Surrogate-model predictions

With ML-HSE06, we obtain for Zr replacing a Hf atom paired with a H interstitial in m-HfO2 a defect-pair binding energy for Zr_Hf(0) + H_i(+1) → Zr_Hf–H_i(+1) of 0.01 eV.